Learned estimates of DFT results (not calculations):

Calculations on MgHf2O5 (Cmcm) with ML-HSE06 yield a predicted electronic band gap of 6.56 eV.
With ML-HSE06, we obtain for TlHCl2 (C2/c, No. 15) a predicted electronic band gap of 4.39 eV.
With ML-HSEsol, we obtain for Ba24Ge5WO36 (P-3, No. 147) a predicted electronic band gap of 1.39 eV.
Calculations on PrHP4O12 (P21/c, No. 14) with ML-HSE06 (remark: 4f levels left out) yield a predicted electronic band gap of 7.83 eV.
With ML-HSE06, we obtain for Sr2Se (Pbcn, No. 60) a predicted electronic band gap of 0.00 eV.
With ML-HSE06, we obtain for La2H30C11N11O20 (Pnma) a predicted electronic band gap of 3.33 eV.
Calculations on LaZnGaGe2 (P3m1, No. 156) with ML-HSE06 yield a predicted electronic band gap of 0.00 eV.
Calculations on MnRh3S4 (P-43m, No. 215) with ML-HSE06 yield a predicted electronic band gap of 0.00 eV.
Calculations on C4H8N10O6 (P-1, No. 2) with ML-HSE06 yield a predicted electronic band gap of 3.36 eV.
Calculations on LiBaIrF6 (F-43m, No. 216) with ML-GW (G₀W₀@r2SCAN) yield a predicted electronic band gap of 6.30 eV.
Calculations on CaScAlTiO6 (P21, No. 4) with ML-DD-r2SCANH with spin-orbit coupling yield a predicted electronic band gap of 5.79 eV.
Calculations on KNaCN2 (C2/m) with ML-HSE06 yield a predicted electronic band gap of 4.42 eV.
Calculations on boron monoselenide (BSe) (C2/m, No. 12) with ML-HSE06 yield a predicted electronic band gap of 2.87 eV.
With ML-HSE06, we obtain for Sr3CaN2I2 (Cm, No. 8) a predicted electronic band gap of 3.07 eV.
With ML-HSE06, we obtain for Ag13Ta3W2Se20 (Cc, No. 9) a predicted electronic band gap of 1.68 eV.
With ML-HSE06, we obtain for LaReSi4RuRh2 (R-3m) a predicted electronic band gap of 0.00 eV.
Calculations on Np3Sc2Pa6InO18 (Pc) with ML-HSE06 yield a predicted electronic band gap of 0.51 eV.
Calculations on K5TmO4 (Pmmn, No. 59) with ML-DD-r2SCANH with spin-orbit coupling (remark: 4f levels left out) yield a predicted electronic band gap of 5.27 eV.
With ML-HSE06, we obtain for BaSc2CuSe5 (I4/mcm, No. 140) a predicted electronic band gap of 0.00 eV.
Calculations on Cd3SiPSe2Cl3 (Fmm2, No. 42) with ML-HSE06 yield a predicted electronic band gap of 2.65 eV.
With ML-HSE06, we obtain for CuAsO3 (C2/m) a predicted electronic band gap of 0.93 eV.
Calculations on TeFe(AsO4)(OH) (P212121) with ML-HSE06 yield a predicted electronic band gap of 3.05 eV.
With ML-HSE06, we obtain for MnRe2O6 (Pbcn, No. 60) a predicted electronic band gap of 1.26 eV.
With ML-HSE06, we obtain for Zr3Ti3IrSe2 (P-62m, No. 189) a predicted electronic band gap of 0.00 eV.